Machine-learning estimates, not calculations

{"formula": "CuAu-type InGaAs2", "case": "Cl-As pair (Cl_i–As_In), an ordered alloy", "xc": "ML-HSE06 hybrid DFT", "remark": "shallow levels aren't counted", "E(0/1-) - E_VBM [eV]": 0.63}
{"formula": "periclase (MgO)", "case": "Cl-vacancy pair (Cl_i–V_O)", "xc": "surrogate HSE06 hybrid DFT", "remark": "shallow levels aren't counted", "E(3+/2+) - E_VBM [eV]": 1.42}
{"formula": "monoclinic HfO2", "sg": "#14", "case": "H-Fe pair (H_i–Fe_i)", "xc": "estimated HSE06 hybrid DFT", "remark": "shallow levels aren't counted", "E(2-/3-) - E_VBM [eV]": 5.67}
{"formula": "hexagonal BN", "case": "Na-P pair (Na_i–P_N)", "xc": "surrogate HSE06 hybrid DFT", "remark": "shallow levels aren't counted", "E(1+/1-) - E_VBM [eV]": 4.02}
{"formula": "β-Si3N4", "case": "Sn-C pair (Sn_Si–C_N)", "xc": "ML-predicted HSE06 hybrid DFT", "remark": "shallow levels aren't counted", "E(0/1-) - E_VBM [eV]": 2.06}
{"formula": "hexagonal La2O3", "sg": "#164", "case": "F-N pair (F_i–N_O)", "xc": "estimated HSE06 hybrid DFT", "remark": "shallow levels aren't counted", "E(1+/0) - E_VBM [eV]": 2.14}
{"formula": "α-quartz SiO2", "sg": "#154", "case": "Cu-F pair (Cu_i–F_O)", "xc": "surrogate HSE06 hybrid DFT", "remark": "shallow levels aren't counted", "E(0/2-) - E_VBM [eV]": 7.12}
{"formula": "wurtzite BeO", "case": "Ge-Ge pair (Ge_Be–Ge_Be)", "xc": "ML-predicted HSE06 hybrid DFT", "remark": "shallow levels aren't counted", "E(2-/4-) - E_VBM [eV]": 8.93}
{"formula": "Si-I", "case": "Mn-Ge pair (Mn_i–Ge_Si)", "xc": "estimated HSE06 hybrid DFT", "remark": "shallow levels aren't counted", "E(2+/1+) - E_VBM [eV]": 0.34}
{"formula": "zinc-blende SiGe", "sg": "#216", "case": "vacancy-Cu pair (V_Si–Cu_Ge), an ordered alloy", "xc": "ML-HSE06 hybrid DFT", "remark": "shallow levels aren't counted", "E(2-/3-) - E_VBM [eV]": 1.02}
{"formula": "corundum (Al2O3)", "case": "Ga-Fe pair (Ga_Al–Fe_Al)", "xc": "ML-estimated HSE06 hybrid DFT", "remark": "shallow levels aren't counted", "E(0/1-) - E_VBM [eV]": 4.24}
{"formula": "bixbyite Y2O3", "case": "Hf-C pair (Hf_Y–C_Y)", "xc": "ML-HSE06 hybrid DFT", "remark": "shallow levels aren't counted", "E(2+/0) - E_VBM [eV]": 3.89}
{"formula": "zinc-blende GaAs", "sg": "F-43m", "case": "P on As's site next to interstitial H", "xc": "estimated HSE06 hybrid DFT", "remark": "shallow levels aren't counted", "E(1+/1-) - E_VBM [eV]": 0.93}
{"formula": "cubic AlAs", "case": "P-Ga pair (P_Al–Ga_As)", "xc": "estimated HSE06 hybrid DFT", "remark": "shallow levels aren't counted", "E(1+/0) - E_VBM [eV]": 0.62}
{"formula": "InGaZnO4", "sg": "#10", "case": "S-Li pair (S_O–Li_Zn), an ordered alloy", "xc": "ML-estimated HSE06 hybrid DFT", "remark": "shallow levels aren't counted", "E(4+/3+) - E_VBM [eV]": 0.35}
{"formula": "wurtzite GaN", "sg": "#186", "case": "Nb-Mn pair (Nb_Ga–Mn_Ga)", "xc": "surrogate HSE06 hybrid DFT", "remark": "shallow levels aren't counted", "E(1+/0) - E_VBM [eV]": 2.45}
{"formula": "cubic In2O3", "case": "C-Al pair (C_i–Al_In)", "xc": "surrogate HSE06 hybrid DFT", "remark": "shallow levels aren't counted", "E(4+/2+) - E_VBM [eV]": 1.83}
{"formula": "4H-SiC", "sg": "#186", "case": "N-I pair (N_i–I_Si)", "xc": "estimated HSE06 hybrid DFT", "remark": "shallow levels aren't counted", "E(0/1-) - E_VBM [eV]": 2.85}
{"formula": "monoclinic ZrO2", "sg": "#14", "case": "N-Cl pair (N_i–Cl_O)", "xc": "estimated HSE06 hybrid DFT", "remark": "shallow levels aren't counted", "E(4+/3+) - E_VBM [eV]": 1.12}
{"formula": "HfSiO4", "sg": "#141", "case": "Na-Cu pair (Na_i–Cu_i)", "xc": "ML-estimated HSE06 hybrid DFT", "remark": "shallow levels aren't counted", "E(2+/0) - E_VBM [eV]": 5.12}
{"formula": "alpha-quartz GeO2", "case": "germanium divacancy (V_Ge–V_Ge)", "xc": "estimated HSE06 hybrid DFT", "remark": "shallow levels aren't counted", "E(0/1-) - E_VBM [eV]": 3.47}
{"formula": "2H-WSe2", "sg": "#194", "case": "Zr-Na pair (Zr_W–Na_W)", "xc": "ML-predicted HSE06 hybrid DFT", "remark": "shallow levels aren't counted", "E(0/1-) - E_VBM [eV]": 0.19}
{"formula": "wurtzite ZnO", "sg": "P63mc", "case": "Sn on Zn's site next to interstitial Co", "xc": "surrogate HSE06 hybrid DFT", "remark": "shallow levels aren't counted", "E(4+/3+) - E_VBM [eV]": 0.55}
{"formula": "zinc-blende CdTe", "sg": "#216", "case": "Si-F pair (Si_Te–F_Te)", "xc": "surrogate HSE06 hybrid DFT", "remark": "shallow levels aren't counted", "E(1+/1-) - E_VBM [eV]": 0.54}
{"formula": "tetragonal SrTiO3", "sg": "I4/mcm", "case": "Al on Ti's site next to interstitial Mn", "xc": "ML-HSE06 hybrid DFT", "remark": "shallow levels aren't counted", "E(2+/1+) - E_VBM [eV]": 1.59}
{"formula": "cubic BAs", "sg": "F-43m", "case": "Cl on As's site next to interstitial O", "xc": "ML-predicted HSE06 hybrid DFT", "remark": "shallow levels aren't counted", "E(2+/1+) - E_VBM [eV]": 0.65}
{"formula": "rhombohedral LaAlO3", "sg": "#167", "case": "Mg-Be pair (Mg_Al–Be_Al)", "xc": "estimated HSE06 hybrid DFT", "remark": "shallow levels aren't counted", "E(1+/0) - E_VBM [eV]": 0.43}
{"formula": "wurtzite AlN", "case": "Na-Ge pair (Na_i–Ge_Al)", "xc": "ML-HSE06 hybrid DFT", "remark": "shallow levels aren't counted", "E(2+/0) - E_VBM [eV]": 3.94}
{"formula": "HfZrO4", "sg": "#7", "case": "Fe-In pair (Fe_i–In_Hf), an ordered alloy", "xc": "ML-predicted HSE06 hybrid DFT", "remark": "shallow levels aren't counted", "E(1+/0) - E_VBM [eV]": 2.75}
{"formula": "diamond (C)", "case": "Ca-Be pair (Ca_C–Be_C)", "xc": "surrogate HSE06 hybrid DFT", "remark": "shallow levels aren't counted", "E(1-/2-) - E_VBM [eV]": 3.64}
{"formula": "zinc-blende InP", "case": "F-Al pair (F_P–Al_In)", "xc": "ML-HSE06 hybrid DFT", "remark": "shallow levels aren't counted", "E(2+/0) - E_VBM [eV]": 0.94}
{"formula": "diamond-cubic Ge", "sg": "Fd-3m", "case": "Si on Ge's site next to interstitial Cr", "xc": "ML-estimated HSE06 hybrid DFT", "remark": "shallow levels aren't counted", "E(2+/1+) - E_VBM [eV]": 0.03}